At the ML-DFT-r2SCAN level, LiScO₂ (space group R3̄m) shows an effective mass (holes) of 1.66 m_e. At the ML-r2SCAN+rVV10 level, BaYAuTe₂S (space group Cmcm) shows an effective mass (holes) of 0.44 m_e. According to ML-r2SCAN+U, MnVMoO₄ (space group C2/c) has an effective mass (holes) of 4.4 m_e. At the ML-r2SCAN+U level, Cd₂Ge₃O₈ (space group P1̄) shows an effective mass (holes) of 4.2 m_e. At the ML-r2SCAN+rVV10 level, CsNaLi2Zn2Te4 (space group P-3m1) shows an effective mass (holes) of 0.74 m_e. According to ML-DFT-r2SCAN, RbCu2H3 (space group Cmcm) has an effective mass (holes) of 1.25 m_e. According to ML-r2SCAN+rVV10, Sr₃Y₃Ga₉Te₁₉S₂ (space group P3̄) has an effective mass (holes) of 0.90 m_e. At the ML-r2SCAN+rVV10 level, RbYSnTe₃ (space group P2₁/c) shows an effective mass (holes) of 0.66 m_e.